Estimates, from a fitted model

# ML-estimated Debye temperature Θ_D [kelvins]; ML-estimated melting temperature [K]
Cr$_{1.089}$Sn$_{0.121}$Te$_{2}$ (P-3) is 188, 1186
Sb$_{7}$W$_{3}$ is 269, 1544
Ni$_{0.85}$V$_{1.7}$Ta$_{0.3}$Se$_{4}$ is 267, 1359
SrCu$_{2}$As$_{1.8}$Sb$_{0.2}$ is 238, 1266
BaCo$_{2}$Sb$_{2}$ is 247, 1384
CuSe$_{3}$O$_{8}$ (P4$_{2}$/m) is 261, 680
Zr$_{4}$V$_{2}$O is 293, 1734
Ca$_{2}$InSbO$_{6}$ is 508, 2204
HfNbLi is 244, 1480
GdCoC$_{5}$ is 454, 1864
SrNiS$_{2}$ is 333, 1490
Zn$_{2}$AlTa$_{5}$ is 308, 1956
CeSi$_{2}$Mo$_{2}$N is 419, 2034
TaPdSr5 (Cmcm) is 155, 986
BaGdRbTe$_{3}$ is 153, 1490
CuNdTe$_{4}$ is 198, 1226